All results below come from a machine-learned surrogate that estimates what the named method would give; none is a calculation or measurement. Some random noise has been added.

Within the surrogate DFT-HSE06 approximation, the pair binding energy for neutral pair from neutral constituents (positive = bound) for a Ca–In defect pair (Ca_Si–In_Si) in zircon (ZrSiO4) takes the value 0.52 eV.
Entry for tantalum on the zirconium site complexed with tungsten in an interstitial position in ZrSiO₄ (I4₁/amd): surrogate DFT-HSE06 binding energy (positive if they attract) (between neutral defects) = 0.3 eV.
Property: E_bind (positive = bound) for neutral defects; system: a Sc-for-Mo substitution neighboring a Te-for-S substitution in 2H-MoS2; surrogate DFT-HSE06 value: 0.12 eV.
Applied to the Li_Ti–As_Sr complex in tetragonal strontium titanium trioxide, surrogate DFT-HSE06 gives the E_bind (energy released on pairing) for neutral defects as 4.3 eV.
Modelling interstitial Cr next to interstitial Zr in HfZrO4 (Pc, an ordered alloy) with surrogate DFT-HSE06, one finds that the binding energy (positive if they attract) (between neutral defects) is about 0.5 eV.
For the pairing energy (neutral defects, positive if bound) of the O-Te pair (O_S–Te_S) in tungstenite (tungsten(IV) sulfide) (P6_3/mmc), surrogate DFT-HSE06 yields 0.29 eV.
What does surrogate DFT-HSE06 give for the binding energy of the complex (positive means attraction) for neutral pair from neutral constituents of Na substituting for Ti adjacent to P substituting for O (NaTi–PO) in rutile TiO2 (P42/mnm)? 5.2 eV.
At the surrogate DFT-HSE06 level, the E_bind for neutral pair from neutral constituents (positive = bound) for a pair made of a C-on-W substitution and interstitial Au in 2H-tungsten disulfide (P6_3/mmc) is 1.3 eV.
Surrogate DFT-HSE06 binding energy (positive if they attract) (between neutral defects) for the In–Pd complex (In_Zr–Pd_Zr) in ordered Hf₀.₅Zr₀.₅O₂ (Pc, no. 7, an ordered alloy): about 0.8 eV.
At the surrogate DFT-HSE06 level, the Eb (> 0 is attractive) for neutral defects for interstitial Pd neighboring Te on the As site in B3 aluminum arsenide is 0.6 eV.
Using surrogate DFT-HSE06, we find that the pair binding energy (neutral pair from neutral constituents, energy released on pairing) for Na on Mo's site next to interstitial Ta in 2H-MoS2 (P63/mmc) is 2.6 eV.
Result for C_Si–Cr_Si in alpha-quartz silicon dioxide (P3221), surrogate DFT-HSE06 level, complex binding energy (energy released on pairing) for neutral pair from neutral constituents: 1.4 eV.
For the La-Ba pair (LaGa–BaGa) in cubic GaAs, surrogate DFT-HSE06 gives the binding energy (neutral pair from neutral constituents, energy released on pairing) as about 0.7 eV.
Property: binding energy (positive if they attract) (between neutral defects); system: the (As_Ti–Bi_O) defect complex in tetragonal SrTiO₃; surrogate DFT-HSE06 value: about 2.9 eV.
The surrogate DFT-HSE06 data give the Eb (neutral defects, positive if bound) for the complex formed by an As dopant on an O site and a Se dopant on an O site in monoclinic gallium oxide as about -0.7 eV.
Entry for a La-for-Zn substitution paired with an O interstitial in zinc-blende ZnSe: surrogate DFT-HSE06 binding energy (positive if they attract) (between neutral defects) = 2.9 eV.
Based on surrogate DFT-HSE06, the binding energy (positive if they attract) (between neutral defects) for Si on N's site next to interstitial Pd in BN (F-43m) is estimated at 7.1 eV.
Our surrogate DFT-HSE06 estimate of the binding energy (positive if they attract) (between neutral defects) for Sn on Zn's site next to interstitial Cl in zinc-blende ZnSe (F-43m) is about 2.9 eV.
